Crystal & Space group & Case & Functional & Remark & Result \\
\hline
CaNa$_3$B$_6$C$_6$ & No. 149 & (11$\bar{2}$2)-oriented surface & ML-RPBE & - & RPBE adsorption energy of H -0.9 eV \\
Fm-3m Ag(110) on R-3m LaCuO2(01-12) & - & - & ML-r2SCAN+rVV10 with HSE06 band edges & this method failed a lab check & n-type Schottky barrier height 1.5 eV \\
barium aluminum niobium oxide Ba$_4$AlNbO$_8$ & No. 65 & - & ML-HSE06 & - & E$_f$ -2.9 eV/atom \\
ZnCdSe (Zn content 12.5%)/AlSb heterostructure, pseudomorphic on GaSb(001) & - & - & ML-HSE06 + SOC & this method failed a lab check & CBO (AlSb relative to Zn$_{0.125}$Cd$_{0.875}$Se) 1.2 eV \\
yttrium niobium oxide Y$_{10}$Nb$_4$O$_{25}$ & No. 6 & (101)-oriented surface & ML-r2SCAN+rVV10 & - & surface energy γ 1.2 J m-2 \\
Re8Ir & I4/mmm & - & ML-r2SCAN & - & modulus of elasticity in shear 204 GPa \\
Ca-Pt-In compound Ca$_6$Pt$_5$In & No. 71 & - & ML-r2SCAN & - & free-carrier plasma frequency 4.3 eV \\
In$_{0.1875}$Ga$_{0.8125}$As$_{0.25}$Sb$_{0.75}$/InGaSb (In content 25%) heterostructure, pseudomorphic on In$_{0.375}$Al$_{0.625}$Sb(110) & - & - & ML-HSE06 + SOC & this method failed a lab check & VBO (In$_{0.1875}$Ga$_{0.8125}$As$_{0.25}$Sb$_{0.75}$ relative to In$_{0.25}$Ga$_{0.75}$Sb) 0.0 eV \\
Pd on amorphous Al2O3 & - & - & ML-r2SCAN & a learned potential made the glass; this method failed a lab check & Φ$_m$,eff 5.1 eV \\
Fd-3m TiW(110) [bcc (110)] on P41212 SiO2(101) & - & - & ML-r2SCAN+rVV10 with HSE06 band edges & this method failed a lab check & n-type Schottky barrier height 2.5 eV \\
SiGe (Ge content 93.75%)/InAs heterostructure, pseudomorphic on ZnTe(001) & - & - & ML-HSE06 + SOC & this method failed a lab check & CBO (InAs relative to Si$_{0.0625}$Ge$_{0.9375}$) -0.2 eV \\
ZrSiTe–monolayer WSe$_2$ interface & - & - & ML-r2SCAN+rVV10 & - & unrelaxed separation energy per unit area 0.3 J m-2 \\
P4/mbm V3B2(110) on F-43m InSb(100) & - & - & ML-r2SCAN+rVV10 & this method failed a lab check & work of separation 2.9 J m-2 \\
Na3LiAc2Zr2Se9 & C2/m & - & ML-r2SCAN+rVV10 & - & Tr(κ$_L$)/3 of the isotopically pure material at 300 K (BTE, r2SCAN functional) 1.0 W/m·K \\
Ru(0001) [P6$_3$/mmc]/GeTe(100) [Fm$\bar{3}$m] interface & - & - & ML-r2SCAN+rVV10 with HSE06 band edges & this method failed a lab check & n-type Schottky barrier height 0.3 eV \\
Sr-Mg-Ag compound SrMgAg & No. 14 & - & ML-r2SCAN & - & estimated VBM–CBM gap 0.0 eV \\